These calculated values have been blurred a little, so none is exact.

Property: migration barrier (along [0 0 1]); system: Fe interstitial migration in zircon-type HfSiO4 (q=0, unpaired electrons: 2); approximate HSE06 value: about 0.00 eV.
For He interstitial migration in bulk 2H-WSe2 (q=0), the approximate HSE06 migration barrier (within the (0 0 1) plane) is 0.5 eV.
The approximate HSE06 value of the migration barrier (within the (1 0 0) plane) for N interstitial migration in monoclinic HfO2 (q=+3) is about 1.58 eV.
For the migration barrier (in all three dimensions) of vacancy-assisted diffusion of substitutional Ti on In sites in InP (q=-2), approximate r2SCAN yields about 1.23 eV.
Question: For He interstitial migration in Ni, what is the migration barrier (in all three dimensions) in approximate r2SCAN? Answer: about 0.6 eV.
